ML-r2SCAN+U predicts that a pair of Sr_Mn and Mn_Sr antisite defects in SrMn(CO3)2 in P63/m (charge: 0) has a formation energy of a pair of neighbouring anti-site defects of 1.41 eV.

ML-r²SCAN gives the (010) surface of K2NaAlSe3 in Cmme a surface energy per unit area of 0.21 J m⁻².

ML-r2SCAN+rVV10 gives the chromium(100) [Im-3m]/lithium fluoride (100) [Fm-3m] interface (remark: this method failed a lab check) a W_sep of 0.43 J m⁻².

ML-r2SCAN+rVV10 with HSE06 band edges gives W(110) on Ga2O3(010) (β-gallia structure) an E_c − E_F at the interface of 0.57 eV.

ML-r2SCAN+rVV10 gives MgTc2H2I2Cl14 in P1 a conduction-band effective mass of 14.0 m₀.

ML-r2SCAN+rVV10 with HSE06 band edges predicts that AlInN2(100) [Pmc21] [wurtzite (11-20)] covered by barium orthovanadate (0001) [R-3m] has a ΔE_v (Ba3V2O8 relative to AlInN2) of -2.66 eV.

ML-r²SCAN gives AgCrZrS4 in P2 a conduction-band effective mass of 1.15 m₀.

ML-r2SCAN+rVV10 gives Cr6SbSe5 in P-62m a predicted band gap of 0.00 eV.

ML-HSE06 gives dipotassium hexafluorotitanate in C2 a predicted band gap of 6.96 eV.

ML-r2SCAN with HSE06 band edges gives the Be self-interstitial in beryllium selenide in F-43m (remark: further charges may be stable) a (0/+) level relative to the valence band maximum of 2.68 eV.

ML-r2SCAN with HSE06 band edges gives diamond(001) covered by VNi2 (remark: this method failed a lab check) an E_c − E_F at the interface of 4.07 eV.

ML-r²SCAN gives the (0001) MnCu4O2 surface in R-3 a surface energy per unit area of 0.73 J m⁻².

ML-r2SCAN+rVV10 with HSE06 band edges gives an yttrium monosilicide (010) [Cmcm]/InGaP2(100) [P-4m2] [zincblende (110)] Schottky contact, fit 2 (remark: this method failed a lab check) an E_c − E_F at the interface of 1.02 eV.

ML-HSE06 with spin–orbit coupling predicts that In0.3125Ga0.6875As0.75Sb0.25/HgxCd1−xTe (x = 0.625), pseudomorphic on GaSb(001) (remark: this method failed a lab check) has a ΔE_v (In0.3125Ga0.6875As0.75Sb0.25 relative to Hg0.625Cd0.375Te) of -0.10 eV.

ML-r²SCAN gives MnMoO in Cm an enthalpy of formation of -1.10 eV atom⁻¹.

ML-r2SCAN+rVV10, quasi-harmonic to first order gives Sr3IrSb3 in C2/m a direction-averaged linear expansion coefficient α_L(300 K) computed with the r2SCAN functional of 13.7 ppm/°C.

ML-r²SCAN gives the (310) surface of ZrTiCo in I213 a surface energy per unit area of 2.06 J m⁻².

ML-r²SCAN predicts that Zr3TaFe3PbC2 in Cm has an average linear thermal expansivity at T = 300 K of 6.9 ppm/°C.

ML-r2SCAN+rVV10 gives the distrontium silicide (001) [Pnma]/gadolinium scandate (001) [Pnma] interface (remark: this method failed a lab check) a W_sep of 1.16 J m⁻².

ML-BEEF-vdW, on RPBE's structures predicts that the (010) RbPd4Al2 surface in Cmmm has an E_ads(H) from BEEF-vdW of 0.12 eV.

ML-HSE06 predicts that LaSc3Al4Si6 in R-3m has a predicted band gap of 0.00 eV.

ML-r²SCAN predicts that HoBi2O4Br in P2/c has a high-frequency relative permittivity of 5.16.

ML-r²SCAN gives Rh5Pt5Sb2 in C2/m a predicted band gap of 0.00 eV.

ML-r²SCAN gives La5Cu4SnAl15 in I4 a predicted band gap of 0.00 eV.